compound & symmetry & method & formation energy [eV/atom] \\
\hline
Mg₃Zn₁₁ & Immm & ML-DFT (r2SCAN) & -0.04 \\
Ca₃Ge₃Mg₄N₂ & Cmmm & ML-DFT (r2SCAN) & -0.67 \\
Fe₅MoSc₃Ti₃ & P3̄ & ML-DFT (r2SCAN) & -0.04 \\
BO₄Sc₃ & P4/mmm & ML-DFT (r2SCAN) & -3.01 \\